# Learned estimates of DFT results for materials that may not exist (not first-principles results)

With ML-HSE06 + spin-orbit coupling, we obtain for In<sub>0.6875</sub>Ga<sub>0.3125</sub>As/In<sub>0.75</sub>Al<sub>0.25</sub>As<sub>0.5</sub>P<sub>0.5</sub> on a (001) GaSb substrate (remark: this method failed a lab check) a ΔE<sub>v</sub> (first layer relative to the second layer) of 0.24 eV.

With ML-DFT-r2SCAN, we obtain for SrZn2GaSi in Imm2 a bulk modulus K of 66 GPa.

Calculations on the (010) surface of K2Au2Cu2GaAs3 in C2 with an ML model of the study of adsorption in HSE06 (starting from r2SCAN's structures) yield a CO adsorption energy (HSE06) of -0.39 eV.

Calculations on amorphous Ag<sub>48</sub>Si<sub>27</sub>Se<sub>25</sub> (at.%) with ML-r2SCAN with HSE06's shift (remark: a learned potential made the glass; this method failed a lab check) yield an estimated Tauc bandgap E<sub>g</sub> of 1.02 eV.

With ML-DFT-r2SCAN, we obtain for a (031)-oriented orthorhombic RhSb<sub>3</sub> surface in Pnma an E<sub>surf</sub> of 0.79 J/m2.

Calculations on the Al-terminated Ti<sub>2</sub>AlC(0001)/Pt(111) interface with ML-r2SCAN+rVV10 (remark: this method failed a lab check) yield an ideal work of separation of 4.85 J/m2.

With ML-DFT-r2SCAN, we obtain for Be3BPON4 in P21 (temperature: 300) an average lattice thermal conductivity κ<sub>L</sub> at room temperature without isotope scattering (Boltzmann transport equation, r2SCAN) of 131 W/(m K).

Calculations on monoclinic Ag<sub>5</sub>HgTi in P2<sub>1</sub>/m with ML-DFT-r2SCAN yield a free-carrier plasma frequency of 3.41 eV.